- amorphous Sn78In12Zn7Ga3 oxide: ML-r²SCAN+rVV10 (remark: a learned potential made the glass) mass density 6.55 g/cm^3
- amorphous Sc63Al20Si17 oxide: ML-HSE06 hybrid DFT (remark: a learned potential made the glass) estimated energy gap including band tails 5.35 eV
- Ca3AlGe3P6 in P21/c, (10-1) surface: ML-r2SCAN meta-GGA valence band maximum below the vacuum level 4.10 eV
- KNb₃Ga₂O₇ (100) surface in P1: ML-r2SCAN meta-GGA OH adsorption energy using the regularized-restored SCAN (r²SCAN) functional -0.68 eV
- AgIn₂PSe₂ in I4̄m2, neutral silver monovacancy, Ag-rich limit: ML-r²SCAN+rVV10 ΔE_f 0.56 eV
- 6H-SiC(0001) with a ScB₁₂ overlayer: ML-r2SCAN meta-GGA areal energy density of the interface 1.36 J m⁻²
- KGa₇S₈ in Fmm2: ML-r²SCAN and r²SCAN+rVV10 optical permittivity ε_opt 5.52
- Sr₃LaAs₃ in P2₁3, native strontium interstitial, at the allowed chemical potentials that minimize its formation energy: ML-r²SCAN+rVV10 with HSE06 band edges (remark: further charges may be stable) defect formation energy with E_F halfway between the VBM and CBM 2.28 eV